These calculated values have been blurred a little, so none is exact

According to approximate HSE06, C on O's site next to Nb on Hf's site in monoclinic HfO2 (P21/c) has a transition level above valence band (-1/-2) of 4.76 eV.
At the approximate HSE06 level, substitutional N on the O site adjacent to substitutional Si on the Y site in C-type yttrium sesquioxide shows a binding energy (positive if they attract) (N_O(-1) + Si_Y(+1) → N_O–Si_Y(0)) of 1.24 eV.
According to approximate HSE06, substitutional Al on the Ga site adjacent to substitutional Mn on the Ga site in wurtzite gallium mononitride (No. 186) has a transition level above valence band (0/-1) of 1.83 eV.
According to approximate HSE06, a Si vacancy adjacent to interstitial F in diamond cubic elemental silicon (No. 227) has a binding energy (positive if they attract) (between neutral defects) of 3.01 eV.